Neural-network predictions for possibly hypothetical materials (not calculations)

Q: What does ML-r2SCAN give for Tb2ZnCd6RuPt4 (space group C2/m)?
A: The average interband ε₂ between 800 and 2500 nm is 40.4.

Task: estimate the ML-r2SCAN+rVV10 result for La₅Bi₄S (space group Immm).
Answer: average interband ε₂ between 800 and 2500 nm 5.2